Calculated results with some random noise added

| Compound | Space group | Case | Functional | Remark | Result |
|---|---|---|---|---|---|
| ferroelectric orthorhombic HfO2 | - | carbon–lanthanum defect pair (C_O–La_Hf) | approximate HSE | - | association energy for neutral defects (positive if bound) 3.33 eV |
| hexagonal BN | P63/mmc | germanium hopping between interstitial positions, 2+ charge state | approximate r²SCAN | - | Em in the (0 0 1) plane 0.68 eV |
| alpha-Al2O3 | - | fluorine–vacancy defect pair (F_O–V_Al) | approximate HSE | the host may rearrange around F_O–v_Al(+2); the host may rearrange around F_O–v_Al(+1) | (1+/2+) defect level above the top of the valence band 0.67 eV |
| 4H-SiC | - | aluminum-on-silicon substitution | approximate HSE | - | (1-/0) defect level above the top of the valence band 0.6 eV |
| ZnGaInO4 | P2/m | tin–vacancy defect pair (Sn_Ga–V_Zn), an ordered alloy | approximate HSE | - | association energy for EF at the CBM (positive if bound) 0.88 eV |
| wurtzite AlN | P63mc | O on N's site next to Zn on Al's site | approximate HSE | - | (0/1+) defect level above the top of the valence band 0.36 eV |
| monoclinic ZrO2 | P21/c | Ge on Zr's site next to La on Zr's site | approximate HSE | - | association energy for Ge_Zr (q = -2) + La_Zr (q = -1) -> (Ge_Zr–La_Zr) (q = -3) (positive if bound) -0.07 eV |
| zinc-blende GaAs | F-43m | C on As's site next to interstitial H | approximate HSE | - | association energy for C_As (q = -1) + H_i (q = +1) -> (C_As–H_i) (q = 0) (positive if bound) 1.66 eV |
| beta-Ga2O3 | C2/m | Ge on Ga's site next to Zr on Ga's site | approximate HSE | - | association energy for Fermi level at the host's own trapped hole's level (positive if bound) -0.41 eV |
| cubic diamond (C) | - | magnesium–nitrogen defect pair (Mg_C–N_C) | approximate HSE | - | (1-/0) defect level below the bottom of the conduction band 3.04 eV |
| GaN | - | carbon–scandium defect pair (C_Ga–Sc_Ga) | approximate HSE | - | association energy for C_Ga (q = +1) + Sc_Ga (q = 0) -> (C_Ga–Sc_Ga) (q = +1) (positive if bound) 0.1 eV |
| rutile TiO2 | P42/mnm | hydrogen hopping between interstitial positions, 1+ charge state | approximate r²SCAN | The test that the top is a first-order saddle didn't settle | E_mig along [0 0 1] 0.22 eV |
| zincblende SiGe | F-43m | arsenic–boron defect pair (As_Si–B_Ge), an ordered alloy | approximate HSE | - | association energy for EF at midgap (positive if bound) 0.55 eV |
| HfZrO4 | Pc | Ta on Hf's site next to a vacancy of Hf, an ordered alloy | approximate HSE | v_Hf can rearrange into a lower defect | association energy for Ta_Hf (q = +1) + V_Hf (q = -4) -> (Ta_Hf–V_Hf) (q = -3) (positive if bound) 0.68 eV |
| bixbyite In2O3 | Ia-3 | Ge on In's site next to Zn on In's site | approximate HSE | - | association energy for Ge_In (q = +1) + Zn_In (q = -1) -> (Ge_In–Zn_In) (q = 0) (positive if bound) 0.59 eV |
| Si2N2O | Cmc21 | carbon–phosphorus defect pair (C_N–P_Si) | approximate HSE | - | association energy for neutral defects (positive if bound) 3.94 eV |